Surrogate-model predictions

estimated r2SCAN+rVV10 gives MoSi2-type OsAl₂(001) with an orthorhombic GeAsSe(001) overlayer an ideal work of separation of 1 J/m2. estimated r2SCAN+rVV10 gives CuAu-type NbIr(101) with a fcc Cu(100) overlayer an ideal work of separation of 3.9 J/m2. estimated r2SCAN+rVV10 predicts that monoclinic MoO₂(101̄) with a D8m W₅Si₃(101) overlayer has an ideal work of separation of 2.8 J/m2. estimated r2SCAN+rVV10 predicts that body-centered cubic Li(100) with a rutile-type RuO₂(110) overlayer has an ideal work of separation of 3.4 J/m2.